Estimates for ideal, clean interfaces

Within ML-estimated r²SCAN+rVV10, Mg(0001) with an Y₃Ge₅(010) overlayer is found to have a work of separation of 1.25 J/m².